Surrogate-model predictions for possibly hypothetical materials.

[ML-r²SCAN] Bi₂Pd (Pnnm, orthorhombic): predicted bandgap = 0.00 eV
[an ML model of a dielectric-dependent hybrid + spin-orbit coupling] β-Ga₁.₇₅In₀.₂₅O₃/β-Al₁.₂₅In₀.₂₅Ga₀.₅O₃ heterostructure grown on β-Ga₂O₃(2̄01) (remark: this method failed a lab check): conduction band offset Ec(β-Al₁.₂₅In₀.₂₅Ga₀.₅O₃) − Ec(β-In₀.₂₅Ga₁.₇₅O₃) = 0.80 eV
[ML-r2SCAN+rVV10 with HSE06 band edges] Bi₂Ba₂Se₅ (P3̄m1, trigonal), Cu interstitial, in the growth limit that most favours this defect (remark: further charges may be stable): ΔHf (EF = E_VBM + Eg/2) = 0.22 eV
[ML-r²SCAN] Pt (Fm-3m), dilute Sc solute: enthalpy of dissolution of the solute from its elemental form = -4.37 eV
[ML-GW (G0W0@r2SCAN)] HgTeSe2 (P21/c): predicted bandgap = 1.40 eV
[ML-r²SCAN] SrMnBe8Pd7Rh (Pm-3m): elastic shear modulus = 72 GPa
[ML-r2SCAN+rVV10] Td-WTe₂/single-layer BiOI: unrelaxed work of separation W_sep = 0.21 J/m2
[ML-r²SCAN] Cr₇Ru₃ (C2/m, monoclinic), (201) slab: energy of sulfur adsorption with the regularized-restored SCAN (r²SCAN) functional = -2.95 eV